Q: What does ML-r2SCAN give for TbTaO4 (terbium tantalum oxide) [P-1, #2]?
A: The r2SCAN-BTE orientationally averaged lattice thermal conductivity at room temperature in the isotopically pure limit is 4.7 W/(m·K).

Task: estimate the ML-r²SCAN+rVV10 result for Ce2Tl3As5Se15 [P-1, #2].
Answer: r2SCAN-BTE orientationally averaged lattice thermal conductivity at room temperature in the isotopically pure limit 0.34 W/(m·K)